Surrogate-model predictions

| Formula | Symmetry | Case | Functional | Remark | Result |
|---|---|---|---|---|---|
| 4H-SiC | - | B on C's site next to interstitial N | estimated HSE06 | shallow levels aren't counted | transition level for 0/-1 relative to the VBM 2.34 eV |
| β-Si3N4 | - | 1NN complex of one B atom in place of a host Si atom with substitutional La on the Si site | ML-estimated HSE06 | - | binding energy (attraction positive) for B_Si(0) + La_Si(0) → B_Si–La_Si(0) 1.6 eV |
| GaN | P63mc | interstitial Ag atoms [+2], wurtzite | surrogate r2SCAN | - | migration barrier 0.81 eV |
| theta-Al2O3 | - | C_O-V_Al complex | surrogate HSE06 | - | binding energy associated with C_O(+3) + v_Al(-1) → C_O–v_Al(+2) 6.93 eV |
| ZrO2 | P42/nmc | Nb on Zr moving with a neighbouring V_Zr, q = -3, tetragonal | ML-predicted HSE06 | - | migration barrier 3.31 eV |
| fluorite CaF2 | - | Ti on Ca's site next to interstitial N | ML-predicted HSE06 | shallow levels aren't counted | (+4/+3) level measured from the valence band maximum 1.53 eV |
| 2H-AlN | - | C on Al's site next to Ti on Al's site | estimated HSE06 | shallow levels aren't counted | thermodynamic -3/-4 level above the valence band 5.35 eV |
| bulk 2H-MoS2 | - | As on the S sublattice adjacent to Te occupying one S site | estimated HSE06 | shallow levels aren't counted | ε(0/-1) measured down from the conduction band edge 1.01 eV |